{"compound": "trigonal Al₃NdBr₁₂", "space_group": "P3₁21", "method": "ML-r2SCAN+rVV10 shifted to the HSE06 gap", "direct absorption at 589 nm [per μm]": 0.0}
{"compound": "triclinic C₁₀H₁₈O₄Sm₂", "space_group": "P1̄", "method": "ML-r2SCAN+rVV10 shifted to the HSE06 gap", "direct absorption at 589 nm [per μm]": 0.0}
{"compound": "CsMn3AuTe4", "space_group": "Ima2", "method": "ML-r2SCAN+rVV10 shifted to the HSE06 gap", "direct absorption at 589 nm [per μm]": 0.4}
{"compound": "monoclinic DyO₂H₂Br", "space_group": "P2₁/m", "method": "ML-r2SCAN+rVV10 shifted to the HSE06 gap", "direct absorption at 589 nm [per μm]": 0.0}
{"compound": "orthorhombic DyRbGeS₄", "space_group": "P2₁2₁2₁", "method": "ML-r2SCAN+rVV10 shifted to the HSE06 gap", "direct absorption at 589 nm [per μm]": 0.0}
{"compound": "triclinic C₂₂H₂₂Cl₂Po₂", "space_group": "P1̄", "method": "ML-r2SCAN+rVV10 shifted to the HSE06 gap", "direct absorption at 589 nm [per μm]": 0.0}
{"compound": "monoclinic RbSi₂TeO₆", "space_group": "C2/c", "method": "ML-r2SCAN+U shifted to the HSE06 gap", "direct absorption at 589 nm [per μm]": 0.1}
{"compound": "monoclinic MoHfO₅", "space_group": "C2/c", "method": "ML-r2SCAN shifted to the HSE06 gap", "direct absorption at 589 nm [per μm]": 0.0}
{"compound": "Sr4Ca2Pb9O24", "space_group": "P-1", "method": "ML-r2SCAN+U shifted to the HSE06 gap", "direct absorption at 589 nm [per μm]": 0.1}
{"compound": "monoclinic CuTlAsI₆", "space_group": "C2", "method": "ML-r2SCAN+rVV10 shifted to the HSE06 gap", "direct absorption at 589 nm [per μm]": 17.7}
{"compound": "monoclinic TiYb₂AgCl₆", "space_group": "C2/m", "method": "ML-r2SCAN+U+rVV10 shifted to the HSE06 gap", "direct absorption at 589 nm [per μm]": 0.4}
{"compound": "monoclinic Cs₂SiHgTe₈S₂", "space_group": "C2", "method": "ML-r2SCAN+rVV10 shifted to the HSE06 gap", "direct absorption at 589 nm [per μm]": 9.4}
{"compound": "orthorhombic CaGe₂O₄", "space_group": "Pmmn", "method": "ML-r2SCAN+U shifted to the HSE06 gap", "direct absorption at 589 nm [per μm]": 0.0}
{"compound": "Cs(NH3)2NH2", "space_group": "C2221", "method": "ML-r2SCAN+rVV10 shifted to the HSE06 gap", "direct absorption at 589 nm [per μm]": 0.0}
{"compound": "rhombohedral KHf₂As₃O₁₂", "space_group": "R3̄c", "method": "ML-r2SCAN shifted to the HSE06 gap", "direct absorption at 589 nm [per μm]": 0.0}
{"compound": "rhombohedral Lu₄Sr₃O₉", "space_group": "R3", "method": "ML-r2SCAN shifted to the HSE06 gap", "direct absorption at 589 nm [per μm]": 0.0}
{"compound": "C4H14Cl4N2Si", "space_group": "P-1", "method": "ML-r2SCAN+rVV10 shifted to the HSE06 gap", "direct absorption at 589 nm [per μm]": 0.0}
{"compound": "orthorhombic BaPdO₃", "space_group": "Pnma", "method": "ML-r2SCAN shifted to the HSE06 gap", "direct absorption at 589 nm [per μm]": 0.0}
{"compound": "rhombohedral Cs₂BaSe₂O₆", "space_group": "R3̄m", "method": "ML-r2SCAN+U shifted to the HSE06 gap", "direct absorption at 589 nm [per μm]": 0.0}
{"compound": "PrHo3S6", "space_group": "P21/m", "method": "ML-r2SCAN shifted to the HSE06 gap", "direct absorption at 589 nm [per μm]": 0.0}
{"compound": "Zn6GeW4O19", "space_group": "Pca21", "method": "ML-r2SCAN shifted to the HSE06 gap", "direct absorption at 589 nm [per μm]": 0.0}
{"compound": "monoclinic TlIn₂BiS₆", "space_group": "C2/c", "method": "ML-r2SCAN shifted to the HSE06 gap + spin-orbit coupling", "direct absorption at 589 nm [per μm]": 8.4}
{"compound": "orthorhombic TiBe₅N₄", "space_group": "Pmmn", "method": "ML-r2SCAN shifted to the HSE06 gap", "direct absorption at 589 nm [per μm]": 3.9}
{"compound": "orthorhombic ordered Cs₀.₂Na₀.₈I", "space_group": "Immm", "method": "ML-r2SCAN shifted to the HSE06 gap + spin-orbit coupling", "direct absorption at 589 nm [per μm]": 0.0}
{"compound": "orthorhombic arsenic oxytrifluoride (AsOF₃)", "space_group": "P2₁2₁2₁", "method": "ML-r2SCAN+rVV10 shifted to the HSE06 gap", "direct absorption at 589 nm [per μm]": 0.0}
{"compound": "LaNa(SeO4)2", "space_group": "P-1", "method": "ML-r2SCAN shifted to the HSE06 gap", "direct absorption at 589 nm [per μm]": 0.0}
{"compound": "rhombohedral InGdS₂", "space_group": "R3̄m", "method": "ML-r2SCAN+rVV10 shifted to the HSE06 gap", "direct absorption at 589 nm [per μm]": 0.2}
{"compound": "triclinic As₁₂H₂₆Cl₂N₆O₁₂Pd", "space_group": "P1̄", "method": "ML-r2SCAN+rVV10 shifted to the HSE06 gap", "direct absorption at 589 nm [per μm]": 0.0}
{"compound": "triclinic C₈H₄FN₃O₃", "space_group": "P1̄", "method": "ML-r2SCAN+rVV10 shifted to the HSE06 gap", "direct absorption at 589 nm [per μm]": 0.0}
{"compound": "monoclinic TiMnCaSrO₆", "space_group": "Pc", "method": "ML-r2SCAN shifted to the HSE06 gap + spin-orbit coupling", "direct absorption at 589 nm [per μm]": 0.0}
{"compound": "triclinic TiKCl₃", "space_group": "P1", "method": "ML-r2SCAN+U+rVV10 shifted to the HSE06 gap", "direct absorption at 589 nm [per μm]": 0.0}
{"compound": "orthorhombic Ta₂CsO₅F", "space_group": "Pna2₁", "method": "ML-r2SCAN shifted to the HSE06 gap", "direct absorption at 589 nm [per μm]": 0.0}